Estimates, from a fitted model

Input parameters for Sr3Te2O7: ML-estimated band gap = 3.72 electron volts